Machine-learning estimates

With ML-DFT-r2SCAN, we obtain for NaGe₁₂ (001) (I4/mmm) a surface formation energy of 0.61 J/m^2.

With ML-r2SCAN+rVV10, we obtain for the (116) surface of CsAlS2 (I-4m2) a surface formation energy of 0.41 J/m^2.

With ML-r2SCAN+rVV10, we obtain for HgMg₆BeSe₈ (110) (P-42m) a surface formation energy of 0.57 J/m^2.

With ML-DFT-r2SCAN, we obtain for HoPd₆Ir (001) (P2/m) a surface formation energy of 1.53 J/m^2.

With ML-DFT-r2SCAN, we obtain for HfTi₆N₇ (0001) (R-3) a surface formation energy of 2.96 J/m^2.

With ML-r2SCAN+rVV10, we obtain for the (001) surface of C8H14Br2N2O2 (P21/c) a surface formation energy of 0.16 J/m^2.

With ML-DFT-r2SCAN, we obtain for ordered Hf₁.₅Zr₁.₅Sn₂AsC (110) (Cmmm) a surface formation energy of 1.10 J/m^2.

With ML-r2SCAN+rVV10, we obtain for the (100) surface of Sr4AsCl5 (C2/m) a surface formation energy of 0.30 J/m^2.

Calculations on CsRbTaSBr₅ (001) (I4mm) with ML-DFT-r2SCAN yield a surface formation energy of 0.10 J/m^2.

With ML-DFT-r2SCAN, we obtain for KMg₅Sn₂ (10-14) (R-3m) a surface formation energy of 0.46 J/m^2.

With ML-r2SCAN+rVV10, we obtain for Au₂ThBr₄Cl₂ (110) (P4₂/mnm) a surface formation energy of 0.17 J/m^2.

Calculations on Sr₃Al₁₀Ir₂ (118) (I4/mmm) with ML-DFT-r2SCAN yield a surface formation energy of 1.04 J/m^2.

With ML-DFT-r2SCAN, we obtain for BaInAlF₆ (001) (Pnna) a surface formation energy of 0.22 J/m^2.

Calculations on KInNCl₃ (012) (P2₁/m) with ML-r2SCAN+rVV10 yield a surface formation energy of 0.20 J/m^2.

With ML-DFT-r2SCAN, we obtain for TaPtAl₆ (110) (P4/mmm) a surface formation energy of 1.50 J/m^2.

With ML-r2SCAN+rVV10, we obtain for Mg(OH)Br (11-20) (P6₃mc) a surface formation energy of 0.48 J/m^2.

Calculations on CoNi₃Ge₂ (1-21) (P-1) with ML-DFT-r2SCAN yield a surface formation energy of 1.49 J/m^2.

With ML-r2SCAN+rVV10, we obtain for Al₂Se₃ (0001) (R32) a surface formation energy of 0.18 J/m^2.

Calculations on LaCu₂P (11-20) (P-3m1) with ML-DFT-r2SCAN yield a surface formation energy of 1.03 J/m^2.

Calculations on Ca₂FeCo₃As₄ (001) (Pm) with ML-DFT-r2SCAN yield a surface formation energy of 0.91 J/m^2.

With ML-DFT-r2SCAN, we obtain for SrSn₂O₅ (100) (Pnma) a surface formation energy of 0.80 J/m^2.

Calculations on ZrMnOsZn (103) (P4/nmm) with ML-DFT-r2SCAN yield a surface formation energy of 1.89 J/m^2.

With ML-DFT-r2SCAN, we obtain for SrLaAuZn (001) (P4mm) a surface formation energy of 0.73 J/m^2.

With ML-r2SCAN+rVV10, we obtain for the (221) surface of Ac2MoSe6 (C2/c) a surface formation energy of 0.50 J/m^2.

Calculations on CaNb₃S₆ (0001) (P6₃22) with ML-r2SCAN+D4 yield a surface formation energy of 0.69 J/m^2.

Calculations on KPtSi₂P (105) (I4mm) with ML-DFT-PBEsol yield a surface formation energy of 0.70 J/m^2.

Calculations on As₂Te₃ (11-20) (R3c) with ML-DFT-r2SCAN yield a surface formation energy of 0.25 J/m^2.

Calculations on Ga₄CuB₃ (103) (P4/mmm) with ML-DFT-r2SCAN yield a surface formation energy of 0.74 J/m^2.

With ML-DFT-r2SCAN, we obtain for Ca₃YZn₄ (001) (P4/mmm) a surface formation energy of 0.90 J/m^2.

Calculations on the (120) surface of Zr6Ta3Re2B5Mo4 (P42/n) with ML-DFT-r2SCAN yield a surface formation energy of 2.86 J/m^2.

Calculations on Ti₂FeAl₃ (12-32) (R-3m) with ML-DFT-r2SCAN yield a surface formation energy of 1.96 J/m^2.

Calculations on PdAl₃ (10-2) (P2₁/m) with ML-DFT-r2SCAN yield a surface formation energy of 1.06 J/m^2.